Approximate values: calculated results with some random noise added.

The short answer is that the approximate r²SCAN energy change on moving the impurity from bulk germanium to the interface for In_Ge or In_Si at the Ge/Si₀.₂₅Ge₀.₇₅(001) heterointerface (at a coverage of 0.79 × 10¹⁴ atoms cm⁻²) (remark: the alloy is an ordered stand-in) is 0.0 eV.
The table lists the approximate r²SCAN energy change on moving the impurity from bulk silicon to the interface for the Ge/Si(001) heterojunction with F incorporated interstitially at the interface (at a coverage of 1.69 × 10¹⁴ atoms cm⁻²) as about -0.16 eV.
As for In in place of Si at the interface of GaP on Si(001) (1.69×10¹⁴ per cm²), the energy change on moving the impurity from bulk silicon to the interface with approximate HSE comes out at -0.90 eV.
With approximate r²SCAN, the E(solute at interface) − E(solute in bulk GaN) for Cd in place of Al or Ga at the interface of Al0.25Ga0.75N on GaN(0001) (2.85×10¹⁴ per cm²) is -0.02 eV.
The approximate r²SCAN value of the energy change on moving the impurity from bulk silicon to the interface for the Si₀.₅Ge₀.₅/Si(001) heterojunction with Na incorporated interstitially at the interface (at a coverage of 0.84 × 10¹⁴ atoms cm⁻²) (remark: the alloy is an ordered stand-in) is -0.28 eV.
Property: E(solute at interface) − E(solute in bulk In₀.₅Ga₀.₅As); system: the In₀.₅Al₀.₅As/In₀.₅Ga₀.₅As(001) heterojunction with an interfacial P_As defect (at a coverage of 1.44 × 10¹⁴ atoms cm⁻²); approximate HSE value: -0.11 eV.
The E(solute at interface) − E(solute in bulk In₀.₂₅Ga₀.₇₅As) obtained with approximate HSE for the In₀.₂₅Ga₀.₇₅As/GaAs(001) heterojunction with an interfacial Bi_As defect (at a coverage of 1.56 × 10¹⁴ atoms cm⁻²) is 0.0 eV.
Note on Mg in place of Ge or Si at the interface of Si0.5Ge0.5 on Si(111) (0.65×10¹⁴ per cm²) (remark: the alloy is an ordered stand-in): E(solute at interface) − E(solute in bulk Si₀.₅Ge₀.₅) with approximate r²SCAN is 0.2 eV.
The entry for Br as an interstitial at the interface of Si0.5Ge0.5 on Si(111) (1.95×10¹⁴ per cm²) (remark: another sort of site lies lower; the alloy is an ordered stand-in) records the approximate r²SCAN E(solute at interface) − E(solute in bulk Si₀.₅Ge₀.₅) as about 0.06 eV.
